These calculated values have been blurred a little, so none is exact

HfZrO4 in Pc, nearest-neighbor pair of a hydrogen atom at an interstitial site and an Y_Hf substitution, an ordered alloy by approximate HSE06 → binding energy of the pair in charge state 0 0.12 eV
monoclinic HfO2, O_i defect paired with a single Ti atom replacing Hf at nearest-neighbour distance by approximate HSE06 → Fermi-level-dependent binding energy at mid-gap -0.08 eV
c-BN, V_B-H_i complex by approximate HSE06 (remark: v_B(-3) may not be converged) → binding energy of the -2 complex 7.13 eV
3C-SiC in F-43m, nearest-neighbor pair of a N_C substitution and a C atom occupying a Si site by approximate HSE06 → pair binding energy at total charge 0 0.66 eV